Crystal; Symmetry; System; Method; Remark; Result
In₂PtAl₆Fe₄; R-3m, #166; -; ML-r²SCAN; -; phonon-limited resistivity at 300 K 44.2 μΩ cm
amorphous Al39In34Hf14Zr13 oxide; -; -; ML-r2SCAN+rVV10; a learned potential made the glass; Young's modulus 129 GPa
Cu₇Ag; Fm-3m, #225; Ag/Cu site exchange, charge: 0; ML-r²SCAN; -; energy to exchange two nearby atoms -0.14 eV
ScCu₂Zn; P6₃/mmc, #194; (10-10) surface; ML-PBEsol; -; work function 3.89 eV
Fr8Cs4S3I4Br2; P63/mmc; -; ML-r2SCAN+rVV10; -; bulk modulus 12.3 GPa
strontium tungsten oxide; P4/nbm, #125; O vacancy defect; ML-HSE06; further charges may be stable; transition level above valence band (0/-1) 5.33 eV
Ba0.5Sr0.5TiO3/KTa0.75Nb0.25O3 on Ba0.5Pb0.5HfO3(001); -; -; an ML model of a dielectric-dependent hybrid+SOC; this method failed a lab check; electron barrier from the first layer into the second -0.08 eV
Pb (111) on top of FeAs₂ (010); -; -; ML-r2SCAN+rVV10; this method failed a lab check; work of separation 1.02 J/m²
scandium(III) fluoride; P-3c1, #165; -; ML-r²SCAN; -; hole mass 6.8 m_e
Zr₂Nb₃P₂Rh₃; P-3m1, #164; -; ML-r²SCAN; -; shear modulus 74 GPa
As₂Te₂S; R-3m, #166; Te interstitial, Δμ at the growth limit of lowest defect ΔHf; ML-r2SCAN+rVV10 with HSE06 band edges; further charges may be stable; formation energy with Fermi level in mid gap 2.25 eV
Ba₄NpS₆; R-3c, #167; Ba interstitial, Δμ at the growth limit of lowest defect ΔHf; ML-r2SCAN with HSE06 band edges; further charges may be stable; formation energy with Fermi level in mid gap 2.37 eV
B₂Ca₂O₅ on 4H-SiC; -; -; ML-r2SCAN with hybrid band edges; "a learned potential made the glass; this method failed a lab check"; electron barrier 1.02 eV
calcium metavanadate; P-1, #2; vacancy-mediated Ca self-diffusion, ion charge: 2, path: the easiest; ML-r2SCAN on a learned potential's paths; -; migration barrier 1.51 eV
Bi₈Te₅Se₅S₂; Pmmm, #47; -; ML-HSE06; -; predicted band gap 0.61 eV
Ga₂S₂Se; Cc, #9; -; ML-r2SCAN and r2SCAN+rVV10; -; electronic permittivity 5.94
amorphous 82.7SiO₂-12.6TiO₂-4.7Al₂O₃ (mol%); -; -; ML-HSE06; a learned potential made the glass; predicted gap with tail states 4.84 eV
K₃ZnH₅; I4/mcm, #140; -; ML-r²SCAN; -; shear modulus 12.6 GPa
ErPdHg₂; Fm-3m, #225; (110) surface; ML-LDA; -; surface energy 1.11 J/m2
Si9H12ClN3O4; P-1; -; ML-HSE06; -; predicted band gap 4.58 eV
Ir₂As; Fm-3m, #225; -; ML-r²SCAN; -; phonon-limited resistivity at 300 K 5.0 μΩ cm
K₄HgAs₂; R-3m, #166; -; ML-HSE06; -; predicted band gap 1.38 eV
PrNb₃O₉; P2₁/c, #14; -; ML-r²SCAN; -; mean electron mass 1.48 m_e
amorphous 84.9MgO-7.5Al₂O₃-7.5SrO (mol%); -; -; ML-r2SCAN with HSE06's shift; "a learned potential made the glass; this method failed a lab check"; predicted Tauc gap 4.37 eV